Ba5InSiB9O22 (space group C2/c)
functional: ML-r2SCAN
predicted direct-gap volume deformation potential aV: -5.0 eV

LaVO4 (lanthanum orthovanadate) (space group P2/c), T = 300 K
functional: ML-r2SCAN
κL,c: 5 W/m-K

KSmS2 (space group R-3m)
functional: ML-r2SCAN+rVV10 and r2SCAN
αe: 2.0

Sc4PtPSe2 (space group P2/m)
functional: ML-r2SCAN
13 component of the elastic stiffness tensor in Voigt notation: 64 GPa